These calculated values have been blurred a little, so none is exact

{"formula": "wurtzite GaN", "sg": "P63mc", "case": "interstitial F next to interstitial H", "xc": "approximate HSE06", "remark": "F_i–H_i can rearrange into a lower defect", "transition level above valence band (+1/0) [eV]": 0.13}
{"formula": "silicon", "case": "substitutional sulfur dopant (S_Si)", "xc": "approximate HSE06", "transition level above valence band (+2/+1) [eV]": -0.14}
{"formula": "WSe2", "sg": "P63/mmc", "case": "C migration by the interstitial mechanism, bulk 2H, charge 0", "xc": "approximate r2SCAN", "migration barrier (within the (0 0 1) plane) [eV]": 1.52}
{"formula": "alpha-quartz silicon dioxide", "sg": "P3₂21", "case": "hydrogen-nitrogen pair (Hᵢ–N_O)", "xc": "approximate HSE06", "binding energy (positive if they attract) (between neutral defects) [eV]": 5.51}
{"formula": "monoclinic hafnia", "sg": "P2₁/c", "case": "vacancy-yttrium pair (v_O–Y_Hf)", "xc": "approximate HSE06", "binding energy (positive if they attract) (Y_Hf(-1) + v_O(0) → Y_Hf–v_O(-1)) [eV]": 0.55}
{"formula": "gallium(III) arsenide", "case": "vacancy-sulfur pair (v_As–S_As)", "xc": "approximate HSE06", "remark": "the host may rearrange around S_As–v_As(0); S_As–v_As(-1) can rearrange into a lower defect; the host may rearrange around S_As–v_As(-1); S_As–v_As can rearrange into a lower defect", "transition level above valence band (0/-1) [eV]": 1.14}
{"formula": "m-zirconium dioxide", "case": "hydrogen-chlorine pair (Hᵢ–Cl_O)", "xc": "approximate HSE06", "transition level above valence band (+4/+2) [eV]": 0.66}
{"formula": "cubic indium(III) oxide", "case": "silicon-nitrogen pair (Si_In–N_O)", "xc": "approximate HSE06", "binding energy (positive if they attract) (N_O(-1) + Si_In(+1) → N_O–Si_In(0)) [eV]": 0.94}
{"formula": "hexagonal lanthana", "case": "hydrogen-strontium pair (Hᵢ–Sr_La)", "xc": "approximate HSE06", "binding energy (positive if they attract) (Sr_La(-1) + H_i(+1) → Sr_La–H_i(0)) [eV]": 0.07}
{"formula": "indium(III) phosphide", "case": "missing phosphorus atom (v_P)", "xc": "approximate HSE06", "transition level below conduction band (+1/-1) [eV]": 0.09}
{"formula": "2H-tungsten disulphide", "case": "vacancy-niobium pair (v_W–Nb_W)", "xc": "approximate HSE06", "binding energy (positive if they attract) (between neutral defects) [eV]": 0.56}
{"formula": "zinc(II) oxide", "case": "tin-lithium pair (Sn_Zn–Li_Zn)", "xc": "approximate HSE06", "remark": "a level of Li_Zn(0) may be missing; Li_Zn probably holds its hole too weakly here", "binding energy (positive if they attract) (between neutral defects) [eV]": 3.32}
{"formula": "titanium mononitride", "case": "titanium-vacancy-assisted migration of titanium-site silicon", "xc": "approximate r2SCAN", "remark": "The lowest form has the vacancy as far from the guest as the definition allows, so they may repel, and be kept together only by the definition", "migration barrier (in all three dimensions) [eV]": 3.7}
{"formula": "BN", "sg": "F-43m", "case": "C on B's site next to Mg on B's site", "xc": "approximate HSE06", "binding energy (positive if they attract) (between neutral defects) [eV]": 5.18}
{"formula": "sinoite (disilicon dinitride oxide)", "case": "hydrogen-vacancy pair (Hᵢ–v_O)", "xc": "approximate HSE06", "transition level below conduction band (-1/-2) [eV]": 0.24}
{"formula": "C54 titanium disilicide", "case": "titanium-vacancy-assisted migration of titanium-site gold", "xc": "approximate r2SCAN", "migration barrier (along [0 1 1]) [eV]": 4.72}
{"formula": "4H-silicon carbide", "case": "scandium-boron pair (Sc_Si–B_Si)", "xc": "approximate HSE06", "binding energy (positive if they attract) (between neutral defects) [eV]": 1.36}
{"formula": "2H-MoS2", "sg": "P63/mmc", "case": "Cl on S's site next to Nb on Mo's site", "xc": "approximate HSE06", "binding energy (positive if they attract) (Fermi level at the valence band's top) [eV]": 0.84}
{"formula": "InGaZnO4", "sg": "P2/m", "case": "Li on Zn's site next to a vacancy of In, an ordered alloy", "xc": "approximate HSE06", "remark": "the host may rearrange around Li_Zn–v_In(-1); Li_Zn–v_In can rearrange into a lower defect", "transition level above valence band (-1/-3) [eV]": 1.54}
{"formula": "ordered ferroelectric Hf₀.₅Zr₀.₅O₂", "case": "migration of the germanium interstitial, +4 charge state", "xc": "approximate r2SCAN", "migration barrier (along [1 0 0]) [eV]": 2.2}
{"formula": "α-Al2O3", "sg": "R-3c", "case": "F on O's site next to Mg on Al's site", "xc": "approximate HSE06", "binding energy (positive if they attract) (between neutral defects) [eV]": 8.38}
{"formula": "BeO", "sg": "P63mc", "case": "Co migration by the interstitial mechanism, wurtzite, charge +1, unpaired electrons: 2", "xc": "approximate r2SCAN", "migration barrier (within the (0 0 1) plane) [eV]": 0.9}
{"formula": "HfSiO4", "sg": "I41/amd", "case": "P on Si's site next to Si on Hf's site", "xc": "approximate HSE06", "transition level above valence band (0/-1) [eV]": 4.93}
{"formula": "fluorite-type calcium fluoride", "case": "calcium-vacancy-assisted migration of calcium-site gallium, -1 charge state", "xc": "approximate HSE06", "migration barrier (in all three dimensions) [eV]": 1.68}
{"formula": "c-boron arsenide", "case": "silicon-arsenic pair (Si_B–As_B)", "xc": "approximate HSE06", "binding energy (positive if they attract) (As_B(+2) + Si_B(+1) → As_B–Si_B(+3)) [eV]": -0.92}
{"formula": "rock-salt tantalum monocarbide", "case": "tantalum-vacancy-assisted migration of tantalum-site rhenium", "xc": "approximate r2SCAN", "remark": "The lowest form has the vacancy as far from the guest as the definition allows, so they may repel, and be kept together only by the definition", "migration barrier (in all three dimensions) [eV]": 4.98}
{"formula": "rutile stannic oxide", "sg": "P4₂/mnm", "case": "vacancy-fluorine pair (v_O–F_O)", "xc": "approximate HSE06", "transition level below conduction band (+3/+1) [eV]": 1.21}
{"formula": "anatase TiO2", "sg": "I41/amd", "case": "F on O's site next to N on O's site", "xc": "approximate HSE06", "remark": "F_O–N_O(+8) may not be converged; the host may rearrange around N_O(+7); N_O(+7) may not be converged", "binding energy (positive if they attract) (F_O(+1) + N_O(+7) → F_O–N_O(+8)) [eV]": -0.82}